(001)-oriented silver hexaselenohypodiphosphate surface (P2₁2₁2₁), from the bulk band edges | ML-HSE06 | ionization potential 5.9 eV
YNO4 (I41/a), (001) surface, from the bulk band edges | ML-HSE06 | ionization potential 8.9 eV
(213̄0)-oriented YIn₂Ga₃O₉ surface (P6₃cm), from the bulk band edges | ML-HSE06 | ionization potential 7.2 eV
(100)-oriented monoclinic magnesium pyroborate surface, from the bulk band edges | ML-HSE06 | ionization potential 7.7 eV
Cs2RbRh(CN)6 (P21/c), (100) surface, from the bulk band edges | ML-HSE06 | ionization potential 8.2 eV
(12̄1)-oriented Nb₄MoO₁₃ surface (P1), from the bulk band edges | ML-r²SCAN | ionization potential 7.7 eV
(111)-oriented Ca₃MnO₂(AlO₃)₂ surface (C2/m), from the bulk band edges | ML-r²SCAN+U | ionization potential 5.5 eV
C12H19N3O5 (C2), (100) surface, from the bulk band edges | ML-r²SCAN | ionization potential 5.5 eV